formula & functional & remark & result \\
\hline
Sn$_{0.0625}$Ge$_{0.9375}$/AlAs interface (substrate: GaAs(001)) & ML-HSE06+SOC & this method failed a lab check & valence band step from AlAs to Ge$_{0.9375}$Sn$_{0.0625}$ 1.38 eV \\
ZnTe/Ge0.90625Sn0.09375 on Si(001) & ML-HSE06+SOC & this method failed a lab check & valence band step from Ge$_{0.90625}$Sn$_{0.09375}$ to ZnTe -0.49 eV \\
Ge0.90625Sn0.09375/GaAs0.3125Sb0.6875 on Ge(110) & ML-HSE06+SOC & this method failed a lab check & valence band step from GaAs$_{0.3125}$Sb$_{0.6875}$ to Ge$_{0.90625}$Sn$_{0.09375}$ -0.05 eV \\
Ga$_{0.5}$In$_{0.5}$P/Ga$_{0.9375}$Al$_{0.0625}$As interface (substrate: GaAs(001)) & ML-HSE06+SOC & this method failed a lab check & valence band step from Al$_{0.0625}$Ga$_{0.9375}$As to In$_{0.5}$Ga$_{0.5}$P -0.43 eV \\
MgS/In0.25Al0.75As0.75P0.25 on GaAs(001) & ML-HSE06+SOC & this method failed a lab check & valence band step from In$_{0.25}$Al$_{0.75}$As$_{0.75}$P$_{0.25}$ to MgS -2.24 eV \\
Ga$_{0.8125}$Al$_{0.1875}$As/Al$_{0.5}$In$_{0.5}$As interface (substrate: InP(001)) & ML-HSE06+SOC & this method failed a lab check & valence band step from In$_{0.5}$Al$_{0.5}$As to Al$_{0.1875}$Ga$_{0.8125}$As 0.35 eV \\
InAs0.9375P0.0625/Al0.3125Ga0.6875As0.875P0.125 on InP(001) & ML-HSE06+SOC & this method failed a lab check & valence band step from Al$_{0.3125}$Ga$_{0.6875}$As$_{0.875}$P$_{0.125}$ to InAs$_{0.9375}$P$_{0.0625}$ 0.13 eV \\
Al$_{0.4375}$In$_{0.5625}$As/Ga$_{0.0625}$In$_{0.9375}$P interface (substrate: InP(001)) & ML-HSE06+SOC & this method failed a lab check & valence band step from In$_{0.9375}$Ga$_{0.0625}$P to In$_{0.5625}$Al$_{0.4375}$As 0.21 eV \\
GaP$_{0.8125}$As$_{0.1875}$/In$_{0.375}$Al$_{0.375}$Ga$_{0.25}$P interface (substrate: Al$_{0.5}$Ga$_{0.5}$P(001)) & ML-HSE06+SOC & this method failed a lab check & valence band step from In$_{0.375}$Al$_{0.375}$Ga$_{0.25}$P to GaAs$_{0.1875}$P$_{0.8125}$ 0.20 eV \\
InP/Ge0.9375Sn0.0625 on Zn0.5625Cd0.4375S(001) & ML-HSE06+SOC & this method failed a lab check & valence band step from Ge$_{0.9375}$Sn$_{0.0625}$ to InP -1.02 eV \\
AlP$_{0.3125}$As$_{0.6875}$/Ge$_{0.8125}$Si$_{0.1875}$ interface (substrate: Ge(110)) & ML-HSE06+SOC & this method failed a lab check & valence band step from Si$_{0.1875}$Ge$_{0.8125}$ to AlAs$_{0.6875}$P$_{0.3125}$ -1.23 eV \\
In0.5Ga0.5P/In0.625Ga0.375As0.8125P0.1875 on GaAs(001) & ML-HSE06+SOC & this method failed a lab check & valence band step from In$_{0.625}$Ga$_{0.375}$As$_{0.8125}$P$_{0.1875}$ to In$_{0.5}$Ga$_{0.5}$P -0.59 eV \\
In$_{0.25}$Ga$_{0.75}$As$_{0.125}$P$_{0.875}$/Ga$_{0.5625}$In$_{0.4375}$P interface (substrate: GaAs(001)) & ML-HSE06+SOC & this method failed a lab check & valence band step from In$_{0.4375}$Ga$_{0.5625}$P to In$_{0.25}$Ga$_{0.75}$As$_{0.125}$P$_{0.875}$ 0.12 eV \\
InSb$_{0.1875}$P$_{0.8125}$/In$_{0.1875}$Al$_{0.125}$Ga$_{0.6875}$Sb interface (substrate: In$_{0.375}$Al$_{0.625}$Sb(001)) & ML-HSE06+SOC & this method failed a lab check & valence band step from In$_{0.1875}$Al$_{0.125}$Ga$_{0.6875}$Sb to InP$_{0.8125}$Sb$_{0.1875}$ -0.38 eV \\
In0.3125Al0.3125Ga0.375Sb/In0.9375Ga0.0625As on In0.3125Al0.6875Sb(001) & ML-HSE06+SOC & this method failed a lab check & valence band step from In$_{0.9375}$Ga$_{0.0625}$As to In$_{0.3125}$Al$_{0.3125}$Ga$_{0.375}$Sb 0.27 eV \\
In$_{0.8125}$Ga$_{0.1875}$As$_{0.6875}$P$_{0.3125}$/Zn$_{0.5}$Mg$_{0.5}$Se$_{0.6875}$Te$_{0.3125}$ interface (substrate: ZnS$_{0.4375}$Te$_{0.5625}$(001)) & ML-HSE06+SOC & this method failed a lab check & valence band step from Zn$_{0.5}$Mg$_{0.5}$Se$_{0.6875}$Te$_{0.3125}$ to In$_{0.8125}$Ga$_{0.1875}$As$_{0.6875}$P$_{0.3125}$ 0.67 eV \\
Ga$_{0.9375}$In$_{0.0625}$As/Al$_{0.9375}$In$_{0.0625}$As interface (substrate: GaAs(001)) & ML-HSE06+SOC & this method failed a lab check & valence band step from In$_{0.0625}$Al$_{0.9375}$As to In$_{0.0625}$Ga$_{0.9375}$As 0.53 eV \\
GaSb$_{0.375}$As$_{0.625}$/GaSb$_{0.125}$As$_{0.875}$ interface (substrate: GaAs(110)) & ML-HSE06+SOC & this method failed a lab check & valence band step from GaAs$_{0.875}$Sb$_{0.125}$ to GaAs$_{0.625}$Sb$_{0.375}$ 0.33 eV \\
Zn0.1875Cd0.8125Se/InAs0.375P0.625 on InP(001) & ML-HSE06+SOC & this method failed a lab check & valence band step from InAs$_{0.375}$P$_{0.625}$ to Zn$_{0.1875}$Cd$_{0.8125}$Se -0.53 eV \\
InSb$_{0.0625}$As$_{0.9375}$/In$_{0.875}$Al$_{0.125}$As$_{0.5625}$Sb$_{0.4375}$ interface (substrate: AlSb(001)) & ML-HSE06+SOC & this method failed a lab check & valence band step from In$_{0.875}$Al$_{0.125}$As$_{0.5625}$Sb$_{0.4375}$ to InAs$_{0.9375}$Sb$_{0.0625}$ -0.22 eV \\
Al$_{0.4375}$In$_{0.5625}$P/In$_{0.0625}$Al$_{0.625}$Ga$_{0.3125}$As interface (substrate: Zn$_{0.25}$Mg$_{0.75}$S(001)) & ML-HSE06+SOC & this method failed a lab check & valence band step from In$_{0.0625}$Al$_{0.625}$Ga$_{0.3125}$As to In$_{0.5625}$Al$_{0.4375}$P -0.43 eV \\
Al$_{0.375}$In$_{0.625}$Sb/Al$_{0.25}$In$_{0.75}$Sb interface (substrate: InSb(110)) & ML-HSE06+SOC & this method failed a lab check & valence band step from In$_{0.75}$Al$_{0.25}$Sb to In$_{0.625}$Al$_{0.375}$Sb -0.02 eV \\
In0.0625Al0.5Ga0.4375As/Zn0.3125Cd0.25Mg0.4375S on In0.625Ga0.375P(110) & ML-HSE06+SOC & this method failed a lab check & valence band step from Zn$_{0.3125}$Cd$_{0.25}$Mg$_{0.4375}$S to In$_{0.0625}$Al$_{0.5}$Ga$_{0.4375}$As 1.71 eV \\
In0.5625Al0.4375As/Cd0.375Mg0.625S0.4375Se0.5625 on Zn0.375Cd0.625Se(001) & ML-HSE06+SOC & this method failed a lab check & valence band step from Cd$_{0.375}$Mg$_{0.625}$S$_{0.4375}$Se$_{0.5625}$ to In$_{0.5625}$Al$_{0.4375}$As 1.38 eV \\